Formula, Symmetry, Functional, "ε″ (interband, 1 eV)"
Mg3Pt2Zn4 intermetallic, "P4mm, no. 99", ML-r2SCAN, 40.8